A fitted model's guesses for materials that may not exist

Calculations on Cs2Ag2ThSe4 in C2/m with ML-r2SCAN+rVV10 yield a mean electron effective mass of 0.71 electron masses.

With ML-r2SCAN+rVV10, we obtain for Li4Ca5SnAs4P2 in P321 a predicted band gap of 0.92 eV.

With ML-r2SCAN with HSE06 band edges, we obtain for an I dopant on an O site in In2TiO5 in Pnma (remark: further charges may be stable) a transition level above valence band (+1/0) of 3.60 eV.

Calculations on amorphous Si84Co16 oxynitride with 39% N with ML-r²SCAN (remark: a learned potential made the glass) yield a static dielectric constant of 6.54.

With ML-r²SCAN, we obtain for Hg2CrN3 in Cmc21 a plasma frequency of 1.23 eV.

Calculations on amorphous SiO2/HfO2 with an oxide layer of 50% Ga and 50% Tm with ML-r²SCAN (remark: a learned potential made the glass; this method failed a lab check; the HfO2 is largely crystalline) yield a threshold shift of -0.078 V.

With ML-r2SCAN+rVV10, we obtain for cubic Cu(110)/orthorhombic Rb2PtS2(001) (remark: this method failed a lab check) a work of separation of 0.53 J/m².

Calculations on the (001) surface of Ba5Ir4P4Br2F4 in I4/mmm with ML-r2SCAN+rVV10 yield a surface energy of 0.25 J/m².

Calculations on amorphous Mg53Sc28As19 oxide with an ML model of a learned potential yield a density of 3.55 g/cm³.

Calculations on amorphous Si60Sn40 oxide with ML-r²SCAN (remark: a learned potential made the glass) yield a static dielectric constant of 6.89.

Calculations on amorphous Si24Ge12Te39Se25 with ML-HSE06 (remark: a learned potential made the glass) yield a predicted gap without tail states of 1.87 eV.

Calculations on Nb2AuGe in P4/mmm with ML-r²SCAN yield a plasma frequency of 5.03 eV.